Q: What does ML-r²SCAN give for the (001) surface of Mg2Te3O8 in C2/c?
A: The surface energy is 0.4 J m-2.